Rough figures, taken from calculations and perturbed at random

Crystal; Space group; Case; Functional; Remark; Result
hexagonal BN; -; single Mg atom replacing B as a nearest neighbour of the B-on-N substitution; approximate HSE06; -; binding energy of the complex formed via B_N(0) + Mg_B(0) → B_N–Mg_B(0) 3.56 eV
ZrSiO4; I41/amd; Al substituting for Si paired with one Y atom in place of a host Zr atom at nearest-neighbour distance; approximate HSE06; the host may rearrange around Al_Si–Y_Zr(+1); binding energy of the +1 complex 0.46 eV
wurtzite GaN; P63mc; P on N's site next to interstitial Li; approximate HSE06; -; binding energy with the Fermi level at mid-gap 0.44 eV
monoclinic HfO2; -; Sn on Hf's site next to interstitial N; approximate HSE06; N_i can rearrange into a lower defect; pair binding energy (Sn_Hf(0) + N_i(+1) → Sn_Hf–N_i(+1)) -0.27 eV
germanium; -; In_Ge-In_Ge pair; approximate HSE06; -; energy gain upon In_Ge(-1) + In_Ge(-1) + 2 h⁺ → In_Ge–In_Ge(0) -0.25 eV
low quartz (SiO2); -; B substituting for Si paired with Ge occupying one Si site at nearest-neighbour distance; approximate HSE06; "the host may rearrange around B_Si–Ge_Si(-3); some electrons of B_Si–Ge_Si(-3) may be the host's own; B_Si–Ge_Si(-3) may not be converged"; pair binding energy (B_Si(-1) + Ge_Si(-1) + e⁻ → B_Si–Ge_Si(-3)) 0.67 eV
beta-Si3N4; P63/m; one C atom in place of a host Si atom and a single Al atom replacing Si side by side; approximate HSE06; -; charge-conserving binding energy for Al_Si(0) + C_Si(0) → Al_Si–C_Si(0) 1.1 eV
rock-salt MgO; -; Ti_Mg-V_Mg pair; approximate HSE06; -; binding energy (positive if they attract) (between neutral defects) 7.91 eV
wurtzite BeO; -; nearest-neighbour pair of an empty Be lattice site and an extra H atom between lattice sites; approximate HSE06; -; charge-conserving binding energy for v_Be(0) + H_i(+1) → v_Be–H_i(+1) 1.9 eV
4H-SiC; -; substitutional Sc on the Si sublattice beside substitutional F on the C sublattice; approximate HSE06; -; E_B (neutral) 4.11 eV
wurtzite ZnO; P63mc; F in place of one O atom paired with substitutional N on the O sublattice; approximate HSE06; -; binding energy (positive if they attract) (F_O(+1) + N_O(-1) → F_O–N_O(0)) 0.54 eV
β-Ga2O3; -; C on the O sublattice immediately neighbouring the C_O substitutional defect; approximate HSE06; -; reaction energy gain for C_O(0) + C_O(+1) → C_O–C_O(+1) 2.94 eV